Bi3SbSe6 (P21/m) by ML-r²SCAN+rVV10 => hole mass 1.12 m_e
Fr2PdH6 (Fm-3m) by ML-r2SCAN => shear modulus 5.0 GPa